ML estimates for known or invented materials

| formula | space group | system | functional | remark | result |
|---|---|---|---|---|---|
| Ni2FeS3(001) surface | No. 44 | - | ML-r²SCAN+rVV10 | - | work function 5.72 eV |
| PrDy2HoSe6 | No. 2 | - | ML-r2SCAN meta-GGA | without LO-TO splitting | highest zone-center phonon frequency 202 cm-1 |
| MgMnCr4Se8 | No. 216 | - | ML-r2SCAN meta-GGA | - | hole mass 1.99 m_e |
| LaMn3GaN4 | Pmm2 | - | ML-r2SCAN meta-GGA | - | formation energy -0.72 eV/atom |
| IrTaO4 | No. 109 | Ir–Ta exchange defect, charge: 0 | ML-r2SCAN meta-GGA | - | energy to exchange two nearby atoms -0.02 eV |
| Sr9Sn2As3P3N4 | P-1 | - | ML-r²SCAN+rVV10 | without LO-TO splitting | highest zone-center phonon frequency 877 cm-1 |
| Ca11ZnC24 | Pm | at 300 K | ML-r2SCAN meta-GGA | - | isotopically pure lattice thermal conductivity 3.12 W/(m K) |
| Pt5TlGe | P4/mmm | - | ML-r2SCAN meta-GGA | - | phonon-limited resistivity at 300 K 19.3 μΩ cm |
| Tm2Te3 | No. 206 | - | ML-r2SCAN meta-GGA | - | hole mass 0.60 m_e |
| ScAlZnCu | No. 139 | Al–Sc exchange defect, charge: 0 | ML-r2SCAN meta-GGA | - | energy to exchange two nearby atoms 1.54 eV |
| CrFe2Se4 | No. 12 | neutral vacancy on the Fe sublattice, in the iron-rich limit | ML-r2SCAN meta-GGA | - | formation energy 0.59 eV |
| LaZn7 | No. 148 | - | ML-r2SCAN meta-GGA | - | phonon-limited resistivity at 300 K 32.0 μΩ cm |